# Output of a DFT surrogate for known or invented materials

When the trigonal BaMg2Bi2(0001)/tetragonal AlInAs2(100) [zincblende (110)] heterojunction is calculated with ML-r2SCAN+rVV10 with HSE06 band edges, the valence offset (film less substrate) is 0.73 eV. When the rhombohedral RbHoS2(10-14)/tetragonal Li2CN2(101) heterojunction is calculated with ML-r2SCAN+rVV10 with HSE06 band edges (remark: 4f levels left out), the valence offset (film less substrate) is 0.57 eV. When the orthorhombic RuP2(101)/trigonal La2O3(0001) heterojunction is calculated with ML-r2SCAN+rVV10 with HSE06 band edges, the valence offset (film less substrate) is 2.39 eV. When the tetragonal Cu2ZnGeSe4(001)/zinc-blende AlSb(110) heterojunction is calculated with ML-r2SCAN+rVV10 with HSE06 band edges, the valence offset (film less substrate) is -0.05 eV. When the orthorhombic Te2SO7(010)/cubic Ge(100) heterojunction is calculated with ML-r2SCAN+rVV10 with HSE06 band edges, the valence offset (film less substrate) is -4.52 eV. We ran ML-r2SCAN+rVV10 with HSE06 band edges on the tetragonal SrWO4(001)/monoclinic V2Se9(110) heterojunction and found that its valence offset (film less substrate) is -2.76 eV. We ran ML-r2SCAN+rVV10 with HSE06 band edges on the orthorhombic Ca3AsN(100)/trigonal Ag2BaS2(0001) heterojunction and found that its valence offset (film less substrate) is 1.51 eV. We ran ML-r2SCAN+rVV10 with HSE06 band edges on the tetragonal Ga2AsP(100) [zincblende (110)]/hexagonal MoTe2(0001) heterojunction and found that its valence offset (film less substrate) is -0.08 eV. We ran ML-r2SCAN+rVV10 with HSE06 band edges on the cubic CrN(100)/cubic LaN(100) heterojunction and found that its valence offset (film less substrate) is -0.02 eV. When the tetragonal Rb2CaH4(001)/orthorhombic SrSi6N8(100) heterojunction is calculated with ML-r2SCAN+rVV10 with HSE06 band edges, the valence offset (film less substrate) is -0.23 eV. When the cubic Ge(110)/fluorite CaF2(110) heterojunction, fit 2 is calculated with ML-r2SCAN+rVV10 with HSE06 band edges, the valence offset (film less substrate) is 6.11 eV. When the tetragonal MgF2(110)/hexagonal WSe2(0001) heterojunction is calculated with ML-r2SCAN+rVV10 with HSE06 band edges, the valence offset (film less substrate) is -6.28 eV.